Estimated by a model fitted to DFT

{"compound": "α-quartz silica", "space_group": "P3_221, trigonal", "system": "S–F defect pair (S_{O}–F_{i})", "method": "surrogate HSE06", "pair binding energy (S_{O}[0] + F_{i}[0] -> (S_{O}–F_{i})[0], energy released on pairing) [eV]": 1.96}
{"compound": "tetragonal zirconia", "system": "interstitial Ru diffusion, +3 charge state", "method": "ML-estimated HSE06", "migration barrier [eV]": 2.8}
{"compound": "h-boron nitride", "space_group": "P6_3/mmc, hexagonal", "system": "Sc–Sn defect pair (Sc_{B}–Sn_{B})", "method": "surrogate HSE06", "pair binding energy (Sc_{B}[0] + Sn_{B}[-] -> (Sc_{B}–Sn_{B})[-], energy released on pairing) [eV]": 0.66}
{"compound": "HfZrO4 (HZO)", "space_group": "Pc, monoclinic", "system": "Al–Fe defect pair (Al_{Hf}–Fe_{i}), an ordered alloy", "method": "ML-estimated HSE06", "pair binding energy (Al_{Hf}[-] + Fe_{i}[2+] -> (Al_{Hf}–Fe_{i})[+], energy released on pairing) [eV]": 1.27}
{"compound": "cubic diamond (carbon)", "system": "F–Cr defect pair (F_{C}–Cr_{i})", "method": "estimated HSE06", "pair binding energy (F_{C}[-] + Cr_{i}[0] -> (F_{C}–Cr_{i})[-], energy released on pairing) [eV]": 6.66}
{"compound": "InGaZnO4 (IGZO)", "space_group": "P2/m, monoclinic", "system": "Si–vacancy defect pair (Si_{O}–V_{In}), an ordered alloy", "method": "ML-estimated HSE06", "remark": "shallow levels aren't counted", "triple donor level (3+/2+) above E_v [eV]": 1.81}
{"compound": "monoclinic gallium oxide", "system": "Ti–Ni defect pair (Ti_{Ga}–Ni_{i})", "method": "ML-predicted HSE06", "remark": "shallow levels aren't counted", "donor level (+/0) above E_v [eV]": 3.5}
{"compound": "α-Al2O3", "space_group": "R-3c", "system": "Fe on Al's site next to N on O's site", "method": "surrogate HSE06", "remark": "shallow levels aren't counted", "triple donor level (3+/2+) above E_v [eV]": 0.92}
{"compound": "cubic yttrium oxide", "system": "Ge–Sc defect pair (Ge_{Y}–Sc_{Y})", "method": "surrogate HSE06", "pair binding energy (Ge_{Y}[+] + Sc_{Y}[0] -> (Ge_{Y}–Sc_{Y})[+], energy released on pairing) [eV]": 0.25}
{"compound": "CaF2 (calcium fluoride)", "space_group": "Fm-3m, cubic", "system": "In–Mg defect pair (In_{Ca}–Mg_{Ca})", "method": "estimated HSE06", "remark": "shallow levels aren't counted", "transition level (+/-) above E_v [eV]": 7.64}
{"compound": "wurtzite ZnO", "space_group": "P63mc", "system": "F on O's site next to interstitial Fe", "method": "surrogate HSE06", "pair binding energy (F_{O}[+] + Fe_{i}[+] -> (F_{O}–Fe_{i})[2+], energy released on pairing) [eV]": -0.57}
{"compound": "HfO2", "space_group": "Pca21", "system": "interstitial Na next to interstitial Na", "method": "ML-estimated HSE06", "pair binding energy (Na_{i}[-] + Na_{i}[+] -> (Na_{i}–Na_{i})[0], energy released on pairing) [eV]": 0.53}
{"compound": "4H-silicon carbide", "space_group": "P6_3mc, hexagonal", "system": "P–Li defect pair (P_{Si}–Li_{i})", "method": "estimated HSE06", "remark": "shallow levels aren't counted", "transition level (2+/0) above E_v [eV]": 2.4}
{"compound": "rock salt tantalum carbide", "system": "V_{Ta}-mediated Pd_{Ta} diffusion", "method": "surrogate r²SCAN", "migration barrier [eV]": 4.28}
{"compound": "ZnTe (zinc telluride)", "system": "S–Zr defect pair (S_{Te}–Zr_{Zn})", "method": "ML-predicted HSE06", "pair binding energy (S_{Te}[0] + Zr_{Zn}[2+] -> (S_{Te}–Zr_{Zn})[2+], energy released on pairing) [eV]": 0.11}
{"compound": "MgO (magnesium oxide)", "system": "Te–vacancy defect pair (Te_{O}–V_{Mg})", "method": "surrogate HSE06", "remark": "shallow levels aren't counted", "acceptor level (0/-) above E_v [eV]": 2.62}